InAs0.625P0.375/In0.0625Al0.625Ga0.3125As0.8125Sb0.1875 on InP(001) was studied in ML-HSE06+SOC (remark: this method failed a lab check), where its conduction band discontinuity ΔEc (positive if higher in the second layer) equals 0.82 eV.

the interface of InP with Cd₀.₁₈₇₅Mg₀.₈₁₂₅S₀.₅₆₂₅Se₀.₄₃₇₅ grown on InP(001) was studied in ML-HSE06+SOC (remark: this method failed a lab check), where its conduction band discontinuity ΔEc (positive if higher in the second layer) equals 0.61 eV.